Task: estimate the ML-r²SCAN result for Ga$_{2}$ZnCa$_{8}$ (C2/m).
Answer: transverse sound speed 2.60 km/s

Q: What does ML-r²SCAN+rVV10 give for Re$_{2}$O$_{13}$Mo$_{2}$ (Pba2)?
A: The transverse sound speed is 2.23 km/s.

Q: What does ML-r²SCAN+rVV10 give for RhCoTe$_{4}$ (P2/m)?
A: The transverse sound speed is 1.63 km/s.

Q: What does ML-r²SCAN give for Fe$_{6}$YGe$_{4}$Si$_{2}$ (P6/mmm)?
A: The transverse sound speed is 3.58 km/s.

Task: estimate the ML-r²SCAN+rVV10 result for CaGeSe$_{2}$ (C2/c).
Answer: transverse sound speed 2.46 km/s

Task: estimate the ML-r²SCAN result for Ir$_{6}$MgAs$_{4}$ (P$\bar{6}$m2).
Answer: transverse sound speed 1.96 km/s

Q: What does ML-r²SCAN give for In$_{2}$Ir$_{2}$NiMgY$_{3}$ (Amm2)?
A: The transverse sound speed is 2.04 km/s.

Task: estimate the ML-r²SCAN result for Rh$_{2}$CS (P6$_{3}$/mmc).
Answer: transverse sound speed 2.81 km/s

Q: What does ML-r²SCAN+rVV10 give for ZrF$_{4}$ (I4/mmm)?
A: The transverse sound speed is 3.75 km/s.

Q: What does ML-r²SCAN give for Ir$_{5}$Y$_{2}$Si$_{4}$ (Fmmm)?
A: The transverse sound speed is 2.82 km/s.

Task: estimate the ML-r²SCAN result for Au$_{3}$Mn (Cmmm).
Answer: transverse sound speed 1.41 km/s

Task: estimate the ML-r²SCAN result for Pt$_{8}$Cu$_{4}$InY (R3m).
Answer: transverse sound speed 2.02 km/s

Task: estimate the ML-r²SCAN result for Tb10Mn13B18 (I-43m).
Answer: transverse sound speed 3.52 km/s

Task: estimate the ML-r²SCAN result for Zr2CoPt (Pmc21).
Answer: transverse sound speed 2.06 km/s

Q: What does ML-r²SCAN give for Y$_{4}$Si$_{2}$Ge$_{4}$PRu$_{9}$ (Pm)?
A: The transverse sound speed is 3.14 km/s.

Task: estimate the ML-r²SCAN+U result for Cr$_{3}$Si$_{4}$O$_{12}$ (P1).
Answer: transverse sound speed 3.95 km/s

Q: What does ML-r²SCAN+U+rVV10 give for Au$_{2}$Pd$_{2}$Th$_{7}$Nd$_{7}$ (P$\bar{1}$)?
A: The transverse sound speed is 1.57 km/s.

Task: estimate the ML-r²SCAN result for CaMg2Ir12O24 (C2/m).
Answer: transverse sound speed 2.68 km/s

Q: What does ML-r²SCAN give for Lu4InTe3 (P2/c)?
A: The transverse sound speed is 1.99 km/s.

Task: estimate the ML-r²SCAN result for Pd$_{2}$V$_{2}$C (R$\bar{3}$m).
Answer: transverse sound speed 3.00 km/s

Task: estimate the ML-r²SCAN result for Rb$_{2}$HErF$_{6}$ (Fm$\bar{3}$m).
Answer: transverse sound speed 2.17 km/s

Task: estimate the ML-r²SCAN result for Co8AlTe8 (Fm-3m).
Answer: transverse sound speed 2.60 km/s

Q: What does ML-r²SCAN give for ordered Hf$_{0.75}$Ti$_{1.25}$Mg$_{0.5}$Zn$_{0.5}$Ru$_{3}$ (Cmm2)?
A: The transverse sound speed is 2.92 km/s.

Q: What does ML-r²SCAN give for GaAuBr$_{6}$ (R$\bar{3}$)?
A: The transverse sound speed is 1.30 km/s.

Q: What does ML-r²SCAN give for Pd$_{9}$HfMg$_{2}$ (P4/mmm)?
A: The transverse sound speed is 2.22 km/s.

Task: estimate the ML-r²SCAN result for ZnCuMgY (Pmm2).
Answer: transverse sound speed 2.34 km/s

Q: What does ML-r²SCAN+rVV10 give for SbSeI (C2/m)?
A: The transverse sound speed is 1.37 km/s.

Task: estimate the ML-r²SCAN result for AlB2-type Al$_{2}$Th.
Answer: transverse sound speed 3.13 km/s

Task: estimate the ML-r²SCAN result for InNi$_{2}$Y$_{6}$ (Immm).
Answer: transverse sound speed 2.20 km/s

Q: What does ML-r²SCAN give for Ti4PdRu2O8 (Cmcm)?
A: The transverse sound speed is 3.48 km/s.

Q: What does ML-r²SCAN give for V3ZnSi (P213)?
A: The transverse sound speed is 3.96 km/s.

Q: What does ML-r²SCAN give for CuPd$_{3}$La$_{2}$Si$_{2}$ (P3m1)?
A: The transverse sound speed is 2.10 km/s.